BL Bi3Se4 / ML-r²SCAN+rVV10 (remark: this method failed a lab check) / separation energy per unit area 0.315 J/m²
bilayer PtI2 / ML-r²SCAN+rVV10 (remark: this method failed a lab check) / separation energy per unit area 0.313 J/m²
BL FeGa2S4 / ML-r²SCAN+rVV10 (remark: this method failed a lab check) / separation energy per unit area 0.263 J/m²
BL CoS2 / ML-r²SCAN+rVV10 (remark: this method failed a lab check) / separation energy per unit area 0.711 J/m²
BL NaRe2O4F7 / ML-r²SCAN+rVV10 (remark: this method failed a lab check) / separation energy per unit area 0.291 J/m²
BL Bi4Te3Se3 / ML-r²SCAN+rVV10 (remark: this method failed a lab check) / separation energy per unit area 0.292 J/m²
BL SrSbS3 / ML-r²SCAN+rVV10 (remark: this method failed a lab check) / separation energy per unit area 0.350 J/m²
BL YI3 / ML-r²SCAN+rVV10 (remark: this method failed a lab check) / separation energy per unit area 0.171 J/m²